Predictions of a model fitted to DFT for possibly hypothetical materials (not simulated directly):

## AcLi2Sn2 (Fddd)
ML-r2SCAN results
volume per atom: 26 Å³/atom

## Zr₃C₂H (P3̄m1, No. 164)
ML-r2SCAN results
volume per atom: 13 Å³/atom

## Ba₈SSe₃Te₄ (R3̄m, No. 166)
ML-HSE06+D3 results
volume per atom: 37 Å³/atom

## Al₂BaGeTe₅ (I4/mmm, No. 139)
ML-r2SCAN results
volume per atom: 34 Å³/atom

## As₂Mg₂PdRh (P2₁/m, No. 11)
ML-r²SCAN+rVV10 results
volume per atom: 17 Å³/atom

## AgAuC₂Ta₄ (Amm2, No. 38)
ML-r2SCAN results
volume per atom: 15 Å³/atom

## F₁₂Ge₅ (P2₁/c, No. 14)
ML-r²SCAN+rVV10 results
volume per atom: 14 Å³/atom

## C₄₂N₆Na₂₂O₂S₈ (P1̄, No. 2)
ML-rev-vdW-DF2 results
volume per atom: 15 Å³/atom

## GaSeSi (P3̄m1, No. 164)
ML-HSE06+D3 results
volume per atom: 22 Å³/atom

## Al₆Au₂O₅Se₁₅Zn₈ (P3̄m1, No. 164)
ML-r²SCAN+U results
volume per atom: 21 Å³/atom

## CuAu4 (P41212)
ML-r2SCAN results
volume per atom: 17 Å³/atom

## Al₁₃Co₂Fe₁₅La₅V₃ (P3, No. 143)
ML-r2SCAN results
volume per atom: 17 Å³/atom